Estimated by a model fitted to DFT

estimated r²SCAN+rVV10 run on hexagonal Ru2B3(10-11)/cubic Nb(110) interface finished: ideal work of separation = 5.46 J/m^2
estimated r²SCAN+rVV10 run on cubic Ti3AlC(100)/rhombohedral KDyS2(0001) interface (remark: this method failed a lab check: work of separation) finished: ideal work of separation = 0.31 J/m^2